# Predictions of a model fitted to DFT for real and hypothetical materials (not simulated directly)

Mg₄BiO(PO₄)₃ in P2₁/m | ML-r2SCAN | average electron effective mass: 1.7 m_0
BaMn₄As₄P₂O₁₉ in P2₁ | ML-r2SCAN+U (remark: without LO-TO splitting) | ω_max(Γ): 1080 1/cm
CdSe₀.₀₆₂₅Te₀.₉₃₇₅–CdSe₀.₃₁₂₅Te₀.₆₈₇₅ heterointerface on CdTe(001) | ML-HSE06 + SOC (remark: this method failed a lab check) | valence-band edge of CdSe₀.₀₆₂₅Te₀.₉₃₇₅ above that of CdSe₀.₃₁₂₅Te₀.₆₈₇₅: 0.1 eV
scandium cadmium boride ScCdB in R-3m | ML-r2SCAN | bulk modulus: 94 GPa
zirconium titanium sulfide Zr₂TiS₆ in C2/m, Ti-site Er (ErTi) | ML-r2SCAN+rVV10 with HSE06 band edges (remark: further charges may be stable; 4f levels left out) | (0/1+) charge transition level above the VBM: 0.0 eV
Ba-Sn-Bi compound Ba₂Sn₆Bi in P-3m1, (0001) face | ML-r2SCAN | work function: 3.4 eV
lithium aluminum hafnium oxide Li₃AlHfO₅ in Cm, (110) face, from the bulk band edges | ML-r2SCAN | ionisation energy: 6.0 eV
4H-SiC with an a-BO₀.₃₃N₀.₇₈ overlayer | ML-r2SCAN with hybrid band edges (remark: a learned potential made the glass; this method failed a lab check) | conduction-band edge of B₁O₀.₃₃N₀.₇₈ above that of 4H-SiC: 2.6 eV
strontium indium phosphide Sr₃In₂P₄ in Pnnm, P-site Se (SeP), in the growth that favours it most | ML-r2SCAN+rVV10 with HSE06 band edges (remark: further charges may be stable) | defect formation energy at mid-gap: 0.7 eV
amorphous Sb95Ti5 oxide | an ML model of a learned potential | density ρ: 4.4 g/cm^3
Sc-Cu-Au-Ga compound ScCuAuGa in F-43m | ML-r2SCAN | plasma energy: 5.4 eV
Ba₃La₄Ag₃Sn₆Rh₃Au₂ in P31m | ML-r2SCAN | predicted electronic band gap: 0.0 eV
Ba₂ZnSi₂O₇ in C2/c, Zn-site Li (LiZn) | ML-r2SCAN with HSE06 band edges (remark: further charges may be stable) | (1-/0) charge transition level above the VBM: 1.5 eV
strontium chromium selenide SrCr₄Se₈ in R-3m, (11-26) face | ML-r2SCAN+rVV10 | work function: 5.2 eV
amorphous SiO₂/HfO₂ with a mixed-oxide dipole layer (50% Ta, 50% W) | ML-r2SCAN (remark: a learned potential made the glass; this method failed a lab check; the HfO2 is largely crystalline) | change in threshold voltage: -0.23 V
MgGeP₂ in I-42d, Ge-site Fe (FeGe) | an ML model of the study of a defect (r2SCAN, against HSE06's band edges) (remark: further charges may be stable) | ΔE_f of the defect at midgap under optimal growth conditions for its formation: 2.1 eV